Estimates for ideal, clean interfaces

## film of HfRu (111) on TiCoSb (110)
ML-r²SCAN+rVV10 results
remark: this method failed a lab check: work of separation
ideal work of separation (W_sep): 3.55 J m-2